ML-HSE06 + SOC predicts that a ZnO/In₀.₁₈₇₅Al₀.₃₇₅Ga₀.₄₃₇₅N heterostructure on a (101̄0) Cd₀.₁₂₅Zn₀.₈₇₅O substrate (remark: this method failed a lab check) has a hole barrier from the first layer into the second of 0.09 eV.
ML-hybrid DFT (HSE06) predicts that Y12Zr5V15Sn4N12 [I-4m2] has an estimated band gap of 0.00 eV.
ML-DFT (r2SCAN) gives Zn21Hg7OsSe28S2 [Pmn21] (at 300 K) an isotopically pure lattice thermal conductivity of 1.52 W/(m K).
ML-r2SCAN+rVV10 gives amorphous As28Lu15Te37Se20 (remark: a learned potential made the glass) a Young's modulus of 24.0 GPa.
ML-hybrid DFT (HSE06) gives Se on the Sn site in AgScSnSe₃ [No. 62] (remark: further charges may be stable) a transition level above valence band (+1/0) of 0.14 eV.
ML-hybrid DFT (HSE06) predicts that Ba₃V₂O₂(PO₄)₄ [No. 2] has an electronic permittivity of 3.08.
ML-r2SCAN+rVV10 predicts that SrCaAgIn [No. 160] has an estimated band gap of 0.00 eV.
ML-DFT (r2SCAN) predicts that Y₅MgSe₆ [No. 12] has an estimated band gap of 0.00 eV.